About these data: all values are estimated by a machine-learned model of the named method and are neither calculated nor measured. Some random noise has been added.

ML-HSE06 binding energy (drop in energy from two distant neutral defects to one neutral pair) for one Zr atom in place of a host Al atom and Cd substituting for Al on neighbouring sites in wurtzite AlN: 4.25 eV.
The short answer is that the ML-HSE06 binding energy (separated minus paired, all defects neutral) for the Li interstitial and substitutional Mo on the Be site on neighbouring sites in BeO is 0.5 eV.
The table lists the ML-HSE06 defect binding energy (pair and separate parts all uncharged, positive means bound) for Nb substituting for Ti in the first coordination shell of an empty O lattice site in rutile TiO2 as -0.3 eV.
When an interstitial Cl atom next to interstitial Cl in AlAs (F-43m) is treated with ML-HSE06, the binding energy (separated minus paired, all defects neutral) is 1.45 eV.
For an added Li atom on top of the layer paired with the Ca-on-W substitution at nearest-neighbour distance in monolayer WS2, the neutral-pair binding energy (positive when the pair is more stable than its separate neutral parts) expected from ML-HSE06 is 1.9 eV.
The defect-pair binding energy obtained with ML-HSE06 for the first-neighbour pair formed by Li substituting for Si and substitutional Ru on the Si site in SiC (P63mc) (remark: all defects neutral) is 1.36 eV.
The value we adopt for the ML-HSE06 defect binding energy (pair and separate parts all uncharged, positive means bound) of an interstitial vanadium atom as a nearest neighbour of S at a site normally held by O in Cu2O (Pn-3m) is 0.2 eV.
For a system consisting of the Cr_i defect and an interstitial Cu atom in adjacent positions in the 4H-SiC lattice, the ML-HSE06 association energy (energy released on pairing, with all species neutral) is 1.17 eV.
Using ML-HSE06, we find that the defect-pair binding energy for Ti on the Zn sublattice paired with an extra Pd atom between lattice sites at nearest-neighbour distance in ZnSe (remark: all defects neutral) is 1.61 eV.
With exchange and correlation described by ML-HSE06, the neutral-pair binding energy (positive when the pair is more stable than its separate neutral parts) for the S_i defect with an interstitial Sc atom as its nearest neighbour in rutile GeO2 is 2.4 eV.
For a defect pair in Ga2O3 (C2/m) with interstitial Pd next to the Nb-on-Ga substitution, we find the ML-HSE06 neutral-pair binding energy to be about 1.4 eV.
For reference, the ML-HSE06 binding energy for Mg at a site normally held by Mo and an extra Mn atom on the monolayer on neighbouring sites in monolayer MoS2 (remark: all defects neutral) is 2.9 eV.
The pair binding energy that ML-HSE06 assigns to one Cr atom in place of a host Al atom as a nearest neighbour of substitutional Re on the Al site in zinc-blende AlAs (remark: all defects neutral) is 1.0 eV.
